Estimated by a model fitted to DFT

Within ML-predicted HSE, a defect pair of a substitutional copper impurity at the carbon site and a substitutional fluorine impurity at the silicon site in 4H-SiC in P6_3mc, hexagonal (remark: shallow levels aren't counted) is found to have a (0/1−) CTL above the VBM of 1.75 eV.
Interstitial Fe next to interstitial H in α-quartz SiO2 in P3221 was studied in ML-estimated HSE, where its E_b (Fe_i[1+] + H_i[1+] -> (Fe_i-H_i)[2+], > 0 is attractive) equals -1.15 eV.
A defect pair of a substitutional beryllium impurity at the hafnium site and a substitutional niobium impurity at the hafnium site in monoclinic HfO2 in P2_1/c, monoclinic was studied in estimated HSE, where its E_b (neutral pair from neutral constituents, > 0 is attractive) equals 2.86 eV.
Within surrogate HSE, a defect pair of substitutional beryllium and substitutional sulfur in c-Si is found to have an E_b (Be_Si[2−] + S_Si[2+] -> (Be_Si-S_Si)[0], > 0 is attractive) of 2.2 eV.
A defect pair of a substitutional aluminum impurity at the gallium site and a substitutional titanium impurity at the gallium site in wurtzite GaN was studied in estimated HSE (remark: shallow levels aren't counted), where its (1+/0) CTL below the CBM equals 0.35 eV.
Within ML-estimated HSE, a defect pair of a substitutional yttrium impurity at the lanthanum site and an interstitial sodium atom in hexagonal La2O3 in P-3m1, trigonal is found to have an E_b (Y_La[0] + Na_i[1+] -> (Y_La-Na_i)[1+], > 0 is attractive) of 0.21 eV.
Within ML-HSE, a defect pair of a substitutional fluorine impurity at the oxygen site and a substitutional tin impurity at the aluminum site in corundum (Al2O3) is found to have an E_b (F_O[1+] + Sn_Al[1−] -> (F_O-Sn_Al)[0], > 0 is attractive) of 1.39 eV.
Within ML-estimated HSE, a defect pair of a substitutional fluorine impurity at the arsenic site and a substitutional yttrium impurity at the gallium site in zinc-blende GaAs in F-43m, cubic is found to have an E_b (F_As[2−] + Y_Ga[0] -> (F_As-Y_Ga)[2−], > 0 is attractive) of 1.26 eV.
Within ML-estimated HSE, Ba on Zr's site next to Sr on Zr's site in monoclinic ZrO2 in P21/c is found to have an E_b (Ba_Zr[0] + Sr_Zr[0] -> (Ba_Zr-Sr_Zr)[0], > 0 is attractive) of 1.54 eV.
Within surrogate HSE, a defect pair of a substitutional titanium impurity at the hafnium site and a substitutional tungsten impurity at the hafnium site in ordered Hf0.5Zr0.5O2 in Pc, monoclinic (ordered alloy) (remark: shallow levels aren't counted) is found to have a (1−/2−) CTL above the VBM of 4.8 eV.
A defect pair of a substitutional titanium impurity at the boron site and an interstitial beryllium atom in BN in F-43m, cubic was studied in ML-HSE, where its E_b (Ti_B[0] + Be_i[1+] -> (Ti_B-Be_i)[1+], > 0 is attractive) equals 2.14 eV.
A defect pair of gallium on the zinc site and zinc on the indium site in InGaZnO4 in P2/m, monoclinic (ordered alloy) was studied in surrogate HSE, where its E_b (Ga_Zn[1+] + Zn_In[1−] -> (Ga_Zn-Zn_In)[0], > 0 is attractive) equals 0.43 eV.
A defect pair of a substitutional arsenic impurity at the oxygen site and a substitutional silicon impurity at the gallium site in beta-Ga2O3 in C2/m, monoclinic was studied in ML-estimated HSE (remark: shallow levels aren't counted), where its (4+/2+) CTL above the VBM equals 1.32 eV.
Be migration by the interstitial mechanism in CaF2 in Fm-3m (fluorite-type, charge +2) was studied in surrogate r²SCAN, where its migration barrier equals 0.93 eV.
Within ML-estimated HSE, a defect pair of a substitutional lithium impurity at the beryllium site and an interstitial fluorine atom in wurtzite BeO in P6_3mc, hexagonal is found to have an E_b (Li_Be[1−] + F_i[1−] -> (Li_Be-F_i)[2−], > 0 is attractive) of -0.19 eV.
Ga on P's site next to interstitial H in zinc-blende InP in F-43m was studied in estimated HSE, where its E_b (Ga_P[2−] + H_i[1+] -> (Ga_P-H_i)[1−], > 0 is attractive) equals 1.37 eV.
A defect pair of a substitutional beryllium impurity at the aluminum site and a native nitrogen interstitial in wurtzite AlN in P6_3mc, hexagonal was studied in ML-HSE, where its E_b (Be_Al[1−] + N_i[1−] -> (Be_Al-N_i)[2−], > 0 is attractive) equals 0.04 eV.
Within ML-predicted HSE, a defect pair of a substitutional niobium impurity at the silicon site and a substitutional scandium impurity at the silicon site in β-Si3N4 in P6_3/m, hexagonal is found to have an E_b (neutral pair from neutral constituents, > 0 is attractive) of 3.46 eV.
A defect pair of a substitutional fluorine impurity at the oxygen site and a substitutional germanium impurity at the titanium site in rutile TiO2 was studied in surrogate HSE, where its E_b (Fermi level at the host's own trapped hole's level, > 0 is attractive) equals -0.03 eV.
A defect pair of a substitutional phosphorus impurity at the germanium site and an interstitial iron atom in zinc-blende Si0.5Ge0.5 (ordered alloy) was studied in ML-estimated HSE, where its E_b (P_Ge[1+] + Fe_i[1+] -> (P_Ge-Fe_i)[2+], > 0 is attractive) equals -0.3 eV.
Within surrogate HSE, a defect pair of substitutional bismuth and an interstitial vanadium atom in Ge-I is found to have an E_b (neutral pair from neutral constituents, > 0 is attractive) of 0.39 eV.